Q: What does ML-r2SCAN+rVV10 give for H₂₄C₂₄IBr₃N₂₀ [Cc, no. 9]?
A: The hole effective mass mh* is 13.9 m_e.